Values estimated by a neural network for known or invented materials.

ML-r2SCAN+U run on LaYCu2O4 in P-3m1 finished: electron effective mass = 0.96 m₀
ML-DFT (r2SCAN) run on LaNiCuGe in R3m finished: Drude plasma energy ħΩ_p = 4.10 eV
ML-DFT (r2SCAN) run on NiPt (11-1) surface in C2/m, No. 12 finished: work function φ = 4.86 eV
ML-r2SCAN+rVV10 run on glassy In₁₅.₈Al₁₀.₆Sn₇.₂Si₄.₂O₆₂.₃ (remark: a learned potential made the glass) finished: ΔEf = -2.29 eV atom⁻¹
ML-r2SCAN+rVV10 run on P63/mmc AuSn(10-10) on I4/m Ba2CaWO6(112) (remark: this method failed a lab check) finished: work per unit area to separate the interface into two free surfaces = 0.84 J/m^2
ML-DFT (r2SCAN) run on Y₄ZrAg₅ in P4/mmm, No. 123 finished: Drude plasma energy ħΩ_p = 4.08 eV
ML-DFT (r2SCAN) run on NdMo6S8 in R-3 finished: G-modulus = 46.7 GPa
ML-r2SCAN+rVV10 run on ordered KNaPS₃ in C2/m, No. 12 finished: estimated electronic band gap = 3.04 eV
an ML model of the study of adsorption in HSE06+D4 (starting from r2SCAN's structures) run on CuSe₆Br₂ (100) surface in P-1, No. 2 finished: E_ads of OH (HSE06+D4) = 1.37 eV
ML-r2SCAN+rVV10 run on cubic SrHg(111) deposited on WC-type MoP(10-10) (remark: this method failed a lab check) finished: work per unit area to separate the interface into two free surfaces = 1.86 J/m^2
ML-DFT (r2SCAN) run on Rh2Zn11 in I-43m, (110) surface finished: work function φ = 4.29 eV
ML-DFT (r2SCAN) run on EuCuTl in P-62m, No. 189 finished: Drude plasma energy ħΩ_p = 2.91 eV